Values estimated by a neural network (not simulated directly):

Task: estimate the ML-r2SCAN result for the (112) surface of Nb3Pb (I4/mmm).
Answer: WF 4.1 eV

Task: estimate the ML-r2SCAN result for Mn2CrFe2Te2 (I4mm).
Answer: shear modulus 29 GPa

Task: estimate the ML-HSE06 result for PdMn5O12 (C2/m).
Answer: high-frequency relative permittivity 6.9

Q: What does ML-r2SCAN+rVV10 give for 1L platinum disulfide/iridium(111)?
A: The work of adhesion W_adh for rigid separation is 1.8 J/m^2.